Estimates, from a fitted model

Columns: ML-estimated volume per atom [Å³]; ML-estimated bulk modulus [GPa]; ML-estimated indentation hardness [GPa]; ML-estimated Debye temperature [kelvin]
Tl9Cu13: 17.39 70 2.47 190
Rb₄W₂Br₁₀O: 32.2 14.9 1.12 128
Nb2Ge8Pt9: 15.92 178 4.49 224
W₀.₂Mo₀.₈Se₂Cl₁₂: 27.0 10.9 0.88 152
AlO2H6SeCl3: 15.68 12.2 0.91 223
Mg₃Cr₂Si₃O₁₁.₉₅H₀.₀₅: 9.80 169 14.6 750
NaTbTlS₃: 24.7 38.9 1.53 213
GdIn₂Os₂: 20.3 122 4.76 227
K2WFeI2O12: 14.87 54 3.38 288
PrSiCo₂: 16.80 103 7.3 310
CsCr₅Se₈: 21.7 53 3.67 247
Ti₂B₆Cl₉: 20.6 14.3 2.46 240
FeH₅N₆S₂O₆: 10.92 25.7 1.76 330
Ba₂SrMnAs₂O₉: 14.92 77 3.43 346
K₂TeH₆SO₁₀: 11.85 28.1 0.94 309
RbBaPSe₄: 32.0 18.4 1.27 155